Surrogate-model predictions

## wurtzite GaN (space group P63mc), Ca on Ga's site next to Sb on Ga's site
ML-estimated HSE results
E_bind (Ca(Ga)^{-} + Sb(Ga)^{2+} -> (Ca(Ga)-Sb(Ga))^{+}, positive if bound): 0.93 eV

## 2H-molybdenum disulfide (space group P63/mmc, #194), Zn dopant on a Mo site paired with a Si dopant on a Mo site
estimated HSE results
E_bind (Si(Mo)^{-} + Zn(Mo)^{-} -> (Si(Mo)-Zn(Mo))^{2-}, positive if bound): 0.48 eV

## diamond cubic silicon (space group Fd-3m, #227), substitutional Pt impurity paired with a substitutional Au impurity
estimated HSE results
E_bind (Au(Si)^{-} + Pt(Si)^{0} -> (Au(Si)-Pt(Si))^{-}, positive if bound): 1.59 eV

## monoclinic zirconia, Nb dopant on a Zr site paired with a B dopant on a Zr site
ML-predicted HSE results
E_bind (Fermi level at the conduction band minimum, positive if bound): -0.05 eV

## o-hafnium oxide (space group Pca21, #29), W dopant on a Hf site paired with a Sr dopant on a Hf site
surrogate HSE results
E_bind (Sr(Hf)^{2-} + W(Hf)^{3-} -> (Sr(Hf)-W(Hf))^{5-}, positive if bound): -0.62 eV

## HfZrO4 (space group Pc), Fe on Zr's site next to Lu on Zr's site, an ordered alloy
ML-predicted HSE results
E_bind (neutral pair from neutral constituents, positive if bound): 0.57 eV

## zincite (zinc oxide), interstitial N paired with a P dopant on an O site
ML-HSE results
E_bind (Fermi level in the middle of the gap, positive if bound): 1.58 eV

## 3C-SiC (space group F-43m), Sn on Si's site next to interstitial F
ML-HSE results
E_bind (neutral pair from neutral constituents, positive if bound): 0.18 eV

## rutile tin dioxide (space group P42/mnm, #136), Nb dopant on a Sn site paired with a C dopant on an O site
estimated HSE results
E_bind (C(O)^{6+} + Nb(Sn)^{+} -> (C(O)-Nb(Sn))^{7+}, positive if bound): -1.36 eV

## sapphire (alumina), Al vacancy paired with a Sr dopant on an Al site
ML-estimated HSE results
E_bind (Fermi level at the valence band maximum, positive if bound): 1.24 eV

## rutile GeO2 (space group P42/mnm), Mg on Ge's site next to interstitial Mn
ML-predicted HSE results
E_bind (Mg(Ge)^{-} + Mn(i)^{3+} -> (Mg(Ge)-Mn(i))^{2+}, positive if bound): 3.35 eV

## alpha-quartz SiO2 (space group P3221), interstitial H next to interstitial Li
ML-HSE results
E_bind (Fermi level in the middle of the gap, positive if bound): -0.56 eV

## zinc-blende GaSb (space group F-43m), Cu on Ga's site next to interstitial F
ML-HSE results
E_bind (Cu(Ga)^{0} + F(i)^{-} -> (Cu(Ga)-F(i))^{-}, positive if bound): 0.39 eV

## zinc-blende AlAs (space group F-43m), interstitial Cr next to interstitial H
estimated HSE results
E_bind (Cr(i)^{0} + H(i)^{-} -> (Cr(i)-H(i))^{-}, positive if bound): 0.51 eV

## wurtzite aluminum nitride (space group P63mc, #186), O dopant on a N site paired with a B dopant on an Al site
surrogate HSE results
E_bind (B(Al)^{0} + O(N)^{-} -> (B(Al)-O(N))^{-}, positive if bound): 0.9 eV

## diamond-cubic Ge (space group Fd-3m), Zn on Ge's site next to interstitial Li
ML-HSE results
E_bind (Fermi level at the valence band maximum, positive if bound): 0.71 eV